Crystal, Space group, Method, ρλ product along the best axis [×10⁻¹⁶ Ω m²]
Ga25Te9Se5S6, Pmm2, ML-DFT-r2SCAN, 30.2